- Mg3Nb2O8 in Cmce: ML-r²SCAN optical permittivity ε_opt 3.4